Estimated by a model fitted to DFT

| compound | method | remark | ideal work of separation [J/m^2] |
|---|---|---|---|
| rhombohedral RbSmSe2(10-11) covered by hexagonal YCu5(10-10) | estimated r²SCAN+rVV10 | this method failed a lab check: work of separation | 1 |
| hexagonal Ru7B3(0001) covered by monoclinic NbTe2(20-1) | estimated r²SCAN+rVV10 | - | 2.5 |
| SiC(100) [F-43m] covered by rhombohedral Ni3C(10-14) | estimated r²SCAN+rVV10 | this method failed a lab check: work of separation | 5.5 |
| cubic BaF2(110) covered by cubic CoAl(110) | estimated r²SCAN+rVV10 | this method failed a lab check: work of separation | 0.4 |
| R-3m CdCl2(0001) on Fm-3m Mg2Si(111) | estimated r²SCAN+rVV10 | - | 0.3 |
| cubic Ba3SnO(100) covered by hexagonal Ti2AlC(0001) | estimated r²SCAN+rVV10 | - | 2 |
| orthorhombic PtF4(010) covered by rhombohedral Al2O3(0001) | estimated r²SCAN+rVV10 | - | 1.2 |
| hexagonal ScAl3C3(0001) covered by trigonal Sm2O2S(0001) | estimated r²SCAN+rVV10 | - | 1.5 |